Approximate values from a learned model for materials that may not exist (not calculations)

ML-r2SCAN+rVV10 gives TiAl(101)/VSi2(11−21) (remark: this method failed a lab check) a work of separation of 3.5 J/m².
ML-r2SCAN+rVV10 predicts that amorphous GeSiSbTe (atomic ratio Ge:Si:Sb:Te = 28:26:19:27) (remark: a learned potential made the glass) has a Young's modulus of 42 GPa.
ML-r2SCAN predicts that the Pd(Sn) alloy at 750 K has a free energy of segregation to grain boundaries of -0.2 eV.
ML-DD-r2SCANH with spin-orbit coupling predicts that triclinic SrTi6O13 (P-1, no. 2) has an estimated band gap of 4.7 eV.
ML-r2SCAN+rVV10 gives amorphous La–Ta–Hf–O (29.1 at.% La, 5.6 at.% Ta, 2.6 at.% Hf and 62.8 at.% O) (remark: a learned potential made the glass) a Young's modulus of 85 GPa.
ML-r2SCAN+rVV10 predicts that Hg(IO3)2 (P3) has a formation energy of -0.4 eV/atom.
ML-r2SCAN predicts that TiS on Cd2SeTe(001) has an interface energy of 0.4 J/m².
ML-r2SCAN+U and HSE06 gives rhombohedral Ca4MnF10 (R-3m, no. 166) a static dielectric constant of 9.
ML-r2SCAN+rVV10 predicts that HfHg (Pm-3m) has a bulk modulus of 131 GPa.
ML-r2SCAN+rVV10 with HSE06 band edges gives Fm-3m ZrO2(110) on R-3c NaNO3(10-11) a valence offset (film less substrate) of 1.3 eV.
ML-r2SCAN predicts that Ca2PdO4 (Pbam) (remark: without LO-TO splitting) has a highest zone-center phonon of 584 cm-1.
ML-r2SCAN+rVV10 predicts that Ba7HfTe8H9 (C2/m) has a hole mass of 2.1 m_e.
ML-r2SCAN+rVV10 predicts that monoclinic RbTlTeSe4 (Cm, no. 8) (temperature: 300 K) has an isotopically pure lattice thermal conductivity of 0.4 W/(m K).
ML-HSE06 predicts that tetragonal Y4Al3Zn4InAg4 (P-4m2, no. 115) has an estimated band gap of 0.0 eV.
ML-r2SCAN predicts that the W(Be) alloy at 450 K has a free energy of segregation to grain boundaries of -1.9 eV.
ML-r2SCAN with HSE06 band edges gives a V_O center in orthorhombic Sn7TiO16 (Immm, no. 71) (growth conditions most conducive to defect formation) (remark: further charges may be stable) a formation energy with Fermi level in mid gap of 0.1 eV.
ML-r2SCAN+rVV10 gives the (010) surface of Tb5NiS4 (C2/m) a work function of 2.8 eV.
ML-r2SCAN+rVV10 with HSE06 band edges gives Pnnm OsAs2(010) on Pm-3m BaSnO3(100) a valence offset (film less substrate) of 1.6 eV.
ML-HSE06 predicts that cubic Cs4KHg3F12 (Im-3m, no. 229) has an estimated band gap of 0.0 eV.
ML-r2SCAN+rVV10 gives amorphous Si–Zr–Ta–Mg–O–N (27 at.% Si, 3.9 at.% Zr, 2.1 at.% Ta, 2.1 at.% Mg, 56.5 at.% O and 8.4 at.% N) (remark: a learned potential made the glass) a density of 3.1 g/cm³.
ML-r2SCAN+rVV10 predicts that trigonal Zr(SeO3)2 (P-3, no. 147) (remark: without LO-TO splitting) has a highest zone-center phonon of 918 cm-1.
ML-r2SCAN+rVV10 gives the cubic NaF(100)/tetragonal CuInSe2(101) interface (remark: this method failed a lab check) a work of separation of 0.2 J/m².
an ML model of a dielectric-dependent hybrid+SOC predicts that PbGeO3/CaHfO3 on LSAT(001) (remark: this method failed a lab check) has a hole barrier from the first layer into the second of 1.0 eV.
ML-r2SCAN+rVV10 with HSE06 band edges predicts that V(110)/GaN(10−10) has an electron barrier of 1.0 eV.
an ML model of the study of a defect (r2SCAN+rVV10, against HSE06's band edges, with one trapped carrier's self-interaction removed) predicts that In on S's site in LiMgCd2ZnAlS6 (P1) (remark: further charges may be stable) has a defect's formation energy in mid-gap, under the growth that favours it of 2.8 eV.
ML-r2SCAN gives Nb3H2S3 (P-62m) a bulk modulus of 127 GPa.
ML-r2SCAN+rVV10 gives the cubic LiBr(100)/Ca2ZrSe4(010) [Ama2] interface, coincidence cell 2 (remark: this method failed a lab check) a work of separation of 0.4 J/m².
ML-r2SCAN+rVV10 with HSE06 band edges predicts that the cubic KMnF3(100)/SnSe(010) [Cmcm] heterojunction has a valence offset (film less substrate) of -1.5 eV.
ML-r2SCAN gives Ge3Fe (Pm-3m) a mean linear thermal expansion at 300 K of 17 ppm/K.
an ML model of a dielectric-dependent hybrid+SOC predicts that the β-Al0.5Ga1.5O3/β-Al0.75In0.25GaO3 interface, coherently strained to (001)-oriented β-In0.25Ga1.75O3 (remark: this method failed a lab check) has an electron barrier from the first layer into the second of 0.1 eV.
ML-r2SCAN predicts that monoclinic Lu2Zn2O5 (C2/m, no. 12) (remark: without LO-TO splitting) has a highest zone-center phonon of 638 cm-1.
ML-r2SCAN+rVV10 predicts that rhombohedral SrB2O4 (R-3c, no. 167) has a hole mass of 3 m_e.